Estimates, from a fitted model

Columns: ML-estimated direct gap [eV]; ML-estimated enthalpy of formation [eV/atom]; ML-estimated melting point [kelvin]; ML-estimated bandgap [eV]
Al0.38Ga1.62O3, 5.42, -2.5, 1971, 5.2
Cs2AgBiBr5.2H0.8, 2.63, -1.1, 711, 2.2
RbSbO3, 4.98, -1.8, 1679, 4.1
SrTe3, 0.89, -0.9, 1059, 0.64
K3ScCl6, 5.78, -2.4, 954, 5.3
Yb11P4O22, 2.37, -3.4, 2026, 3.0
CsZnSbS4 (Pnma, #62), 3.02, -0.79, 917, 2.6
Sc3LaMoN6, 1.95, -1.5, 2008, 1.6
As2PdC2, 2.06, 0.45, 813, 1.6
bismuth selenochloride (BiSeCl), 1.74, -0.67, 804, 1.5
Li4S3 (I4_1/amd, #141), 3.03, -1.2, 1028, 2.6
SrTmKSe3, 3.51, -2.1, 1647, 3.2
TeS, 1.52, 0.00, 589, 1.4
AsNF2, 5.79, -1.1, 321, 5.0
GaP0.98Bi0.02, 2.26, -0.50, 1565, 2.1
TeSeSBr2N2, 2.18, 0.13, 431, 2.0
GeS0.65Se0.35, 1.42, -0.34, 877, 1.4
Sr2Ca6Ga4Si5Ge4, 0.77, -0.54, 1297, 0.60
GeO0.39Se0.61, 1.62, -0.62, 804, 1.6
RbFeI4, 1.92, -0.8, 667, 2.3
Ca6Tb2Ti4O17 (P63/mmc), 4.42, -3.5, 2046, 3.8
MgLu3F11, 10.59, -4.2, 1401, 10.2
(OH3NH3)3Bi2I9, 2.53, -0.55, 551, 1.8